Estimates for ideal, clean interfaces

- Ir2P(110) on Sr2Nb2O7(010): ML-predicted r²SCAN+rVV10 (remark: this method failed a lab check: work of separation) work of separation 1.02 J/m²
- Mg(10-10) on NaN3(11-20): ML-predicted r²SCAN+rVV10 (remark: this method failed a lab check: work of separation) work of separation 0.49 J/m²
- orthorhombic BiVO4(010) on rhombohedral Ga2O3(01-12): ML-predicted r²SCAN+rVV10 work of separation 1.74 J/m²
- Pm-3m HoTl(110) on R-3m RbSmSe2(10-14): ML-predicted r²SCAN+rVV10 (remark: this method failed a lab check: work of separation) work of separation 0.93 J/m²
- Ag(100) on SiC2N4(110): ML-predicted r²SCAN+rVV10 (remark: this method failed a lab check: work of separation) work of separation 0.44 J/m²
- tetragonal ZrO2(101) on hexagonal BN(0001): ML-predicted r²SCAN+rVV10 work of separation 0.36 J/m²
- P6/mmm SrPd5(10-10) on R-3m KErTe2(10-11): ML-predicted r²SCAN+rVV10 (remark: this method failed a lab check: work of separation) work of separation 1.47 J/m²
- Pm-3m PrB6(111) on P63/mmc WSe2(0001): ML-predicted r²SCAN+rVV10 (remark: this method failed a lab check: work of separation) work of separation 0.42 J/m²
- Cr5B3(001) on MoC(10-11): ML-predicted r²SCAN+rVV10 work of separation 5.56 J/m²
- AgInTe2(110) on PbTe(110): ML-predicted r²SCAN+rVV10 work of separation 0.67 J/m²
- RuB2(100) on NiAl(110): ML-predicted r²SCAN+rVV10 work of separation 3.67 J/m²
- LuMg(100) on Si3Ge(112) [diamond structure (110)]: ML-predicted r²SCAN+rVV10 (remark: this method failed a lab check: work of separation) work of separation 3.01 J/m²
- TiSi2(111) [Fddd] on Sr4P2O(001): ML-predicted r²SCAN+rVV10 (remark: this method failed a lab check: work of separation) work of separation 1.31 J/m²
- Ru(0001)/HfSiO4(101): ML-predicted r²SCAN+rVV10 (remark: this method failed a lab check: a work of adhesion's change between two substrates) work of separation 1.38 J/m²
- P63/mmc Er(0001) on Fm-3m Na2S(111): ML-predicted r²SCAN+rVV10 (remark: this method failed a lab check: work of separation) work of separation 0.62 J/m²
- NdZn(110) on V8N(100): ML-predicted r²SCAN+rVV10 work of separation 3.27 J/m²